Machine-learning estimates, not calculations

C in Fd-3m, In_C-H_i complex; estimated HSE06 (remark: shallow levels aren't counted); E_C − ε(-1/-2): 0.31 eV